Pt(001) deposited on BaF₂(110) (fluorite type) by ML-r²SCAN+rVV10 with HSE06 band edges => n-type Schottky barrier 4.8 eV
orthorhombic Cd₂TiO₄ [Pnma], titanium vacancy diffusion, ion charge: 3, path: the easiest by ML-r²SCAN on a learned potential's paths => barrier height for migration 1.7 eV
NaCa2ClO6 [P21/c] by ML-r²SCAN (remark: without LO-TO splitting) => ω_max(Γ) 852 cm^-1
interface between Rh₂Si and GaN(0001̄) by ML-r²SCAN => specific interfacial energy 1.8 J/m^2
orthorhombic Y₂TiO₅ [Pnma], interstitial hydrogen atom by an ML model of the study of a defect (r²SCAN, against HSE06's band edges) (remark: further charges may be stable) => mid-gap defect formation energy in the most favourable chemical-potential limit 0.6 eV
cubic RbTaN₂ [Fd3̄m] by ML-r²SCAN => K0 103 GPa
junction between InAs₁₋ₓPₓ (x = 0.875) and InₓAl₁₋ₓAs (x = 0.3125), pseudomorphic on In₀.₈₁₂₅Al₀.₁₈₇₅As(001) by ML-HSE06+SOC (remark: this method failed a lab check) => valence band discontinuity ΔEv (positive if higher in InAs₀.₁₂₅P₀.₈₇₅) -0.1 eV
amorphous tin gallium aluminum zinc oxide (Sn₀.₃₈Ga₀.₃₅Al₀.₂Zn₀.₀₇O₁.₆₅₅) by ML-r²SCAN+rVV10 (remark: a learned potential made the glass) => density ρ 5.6 g/cm3
Ti2Pd on CdTe(001) by ML-r²SCAN with HSE06 band edges (remark: this method failed a lab check) => n-type Schottky barrier 0.3 eV
interface between MgPd and SiGe(110) by ML-r²SCAN => specific interfacial energy 0.6 J/m^2
monoclinic NiZr₂O₅ [P2₁/c] by ML-r²SCAN+U => formation energy -3.1 eV per atom
cubic silver perrhenate [P2₁3] by ML-PBE0 (remark: without LO-TO splitting) => ω_max(Γ) 1038 cm^-1
Pd5In3 on AlGaN2(000-1) by ML-r²SCAN => specific interfacial energy 2.1 J/m^2
La3AgZn3 [Imm2] by ML-r²SCAN => estimated bandgap 0.0 eV
tetragonal GaSnO₂F [P4mm] by ML-r²SCAN => modulus of elasticity in shear 35 GPa
In0.125Ga0.875As/In0.3125Al0.6875As0.875P0.125 on GaAs(001) by ML-HSE06+SOC (remark: this method failed a lab check) => valence band discontinuity ΔEv (positive if higher in In₀.₁₂₅Ga₀.₈₇₅As) 0.4 eV
In0.3125Al0.6875P/Zn0.4375Cd0.5625S on GaAs(110) by ML-HSE06+SOC (remark: this method failed a lab check) => conduction band discontinuity ΔEc (positive if higher in Zn₀.₄₃₇₅Cd₀.₅₆₂₅S) -0.5 eV
amorphous aluminum silicon tantalum yttrium oxide (Al₀.₄Si₀.₃₉Ta₀.₁₁Y₀.₁O₁.₈₀₅) by ML-HSE06 (remark: a learned potential made the glass) => estimated energy gap including band tails 5.3 eV
rhombohedral PtTe(0001) on cubic TiN(100) by ML-r²SCAN+rVV10 (remark: this method failed a lab check) => work of separation per unit area 0.9 J/m^2
rhombohedral AgCoSe₂ [R3m] by ML-HSE06 => estimated bandgap 0.7 eV
monoclinic Ga₂SnO₃ (010) surface [C2/m] by ML-r²SCAN+rVV10 => work function 4.2 eV
rhombohedral GeSeS [R3̄c] by ML-r²SCAN+rVV10 => K0 22 GPa
junction between ZnₓMg₁₋ₓS (x = 0.1875) and Zn₀.₅₆₂₅Cd₀.₂₅Mg₀.₁₈₇₅Se, pseudomorphic on GaAs(001) by ML-HSE06+SOC (remark: this method failed a lab check) => valence band discontinuity ΔEv (positive if higher in Zn₀.₁₈₇₅Mg₀.₈₁₂₅S) -1.3 eV
a-HfO₂/Ta₃Au interface by ML-r²SCAN (remark: a learned potential made the glass) => unrelaxed work of adhesion 2.6 J/m^2